Machine-learning estimates for possibly hypothetical materials (not calculations)

[ML-r²SCAN shifted to the HSE06 gap] BaPd(AsO₄)₂ [P3̄]: refractive index at 589 nm = 2.18
[ML-r²SCAN+rVV10 shifted to the HSE06 gap] C₈H₁₆HgN₆O₂ [C2/c]: refractive index at 589 nm = 1.73
[ML-r²SCAN+U shifted to the HSE06 gap] CuFe₂(AsO₄)₃ [Cm]: refractive index at 589 nm = 2.26
[ML-r²SCAN+rVV10 shifted to the HSE06 gap] CsRb₃Mg₁₂Be₄As₁₂ [R3̄m]: refractive index at 589 nm = 3.00
[ML-r²SCAN shifted to the HSE06 gap] Be₃Ge₃BSb₃As₄ [P1̄]: refractive index at 589 nm = 4.31
[ML-r²SCAN shifted to the HSE06 gap] Ca8BeSi3N10 [P1]: refractive index at 589 nm = 2.22
[ML-r²SCAN+rVV10 shifted to the HSE06 gap] C₁₃H₉Cu₂IN₄ [P2₁/m]: refractive index at 589 nm = 2.16
[ML-r²SCAN shifted to the HSE06 gap + spin-orbit coupling] Cs₂U₃HfO₁₂ [R3̄m]: refractive index at 589 nm = 2.01
[ML-r²SCAN+U shifted to the HSE06 gap] Rb₃Np₄O₁₂ [R3̄m]: refractive index at 589 nm = 2.24
[ML-r²SCAN+rVV10 shifted to the HSE06 gap] CaScLiTe₃ [P2₁/m]: refractive index at 589 nm = 3.46
[ML-r²SCAN shifted to the HSE06 gap] Sr₃TeO₆ [R3]: refractive index at 589 nm = 1.82
[ML-r²SCAN shifted to the HSE06 gap] ThZn₂NiO₅ [P2/c]: refractive index at 589 nm = 2.06
[ML-r²SCAN shifted to the HSE06 gap] Sr₂Mg₆AgF₁₈ [C2/c]: refractive index at 589 nm = 1.48
[ML-r²SCAN+rVV10 shifted to the HSE06 gap] Sr(NH3)2F2 [C2/m]: refractive index at 589 nm = 1.47
[ML-r²SCAN shifted to the HSE06 gap + spin-orbit coupling] Na₃YGeBi₂Se₈ [C2/m]: refractive index at 589 nm = 3.49
[ML-r²SCAN shifted to the HSE06 gap] Ti₆FeNi₃Sb₆Pd₂ [Cm]: refractive index at 589 nm = 4.90
[ML-r²SCAN shifted to the HSE06 gap + spin-orbit coupling] KNaCa₂Bi₂ [P4mm]: refractive index at 589 nm = 3.50
[ML-r²SCAN shifted to the HSE06 gap + spin-orbit coupling] SnBr₂ [P2/m]: refractive index at 589 nm = 2.59
[ML-r²SCAN shifted to the HSE06 gap] BiMnIn2S6 [P-1]: refractive index at 589 nm = 3.17
[ML-r²SCAN+rVV10 shifted to the HSE06 gap] CsAgCu₂Cl₄ [I222]: refractive index at 589 nm = 1.83
[ML-r²SCAN+rVV10 shifted to the HSE06 gap] C₆H₁₃HgNO₂Se [P2₁]: refractive index at 589 nm = 1.85
[ML-r²SCAN+rVV10 shifted to the HSE06 gap] Rb₁₀O₃Br₄ [I4/mmm]: refractive index at 589 nm = 1.73
[ML-r²SCAN+rVV10 shifted to the HSE06 gap] SrAsS₃ [P2₁/c]: refractive index at 589 nm = 2.42
[ML-r²SCAN shifted to the HSE06 gap] Pb₈In₁₅GaO₄₀ [Cm]: refractive index at 589 nm = 2.30
[ML-r²SCAN shifted to the HSE06 gap] SnF₄ [P4₂/m]: refractive index at 589 nm = 1.56
[ML-r²SCAN shifted to the HSE06 gap] Rb₂Li₂V₂O₇ [C2/m]: refractive index at 589 nm = 1.82
[ML-r²SCAN shifted to the HSE06 gap + spin-orbit coupling] Bi₁₀O₁₂(CrO₄)₃ [C2]: refractive index at 589 nm = 2.45
[ML-r²SCAN+rVV10 shifted to the HSE06 gap] Ba₂SrSb₂ [Ibam]: refractive index at 589 nm = 3.56
[ML-r²SCAN+rVV10 shifted to the HSE06 gap] Sr₄SiP₄ [P4₂/nmc]: refractive index at 589 nm = 3.22
[ML-r²SCAN shifted to the HSE06 gap] La₂Mo₂O₉ [P2₁/c]: refractive index at 589 nm = 2.20
[ML-r²SCAN+U shifted to the HSE06 gap] RhTi₃Sb₂(PO₄)₆ [R3]: refractive index at 589 nm = 1.92
[ML-r²SCAN+rVV10 shifted to the HSE06 gap] Cs₂TiTe₂S [Pnma]: refractive index at 589 nm = 2.70